Machine-learning estimates, not calculations

We ran surrogate DFT-HSE06 on a defect pair of N at the O position and N at the O position in monoclinic hafnium oxide and found that its binding energy (positive if they attract) (Fermi level at the conduction band's bottom) is -0.29 eV.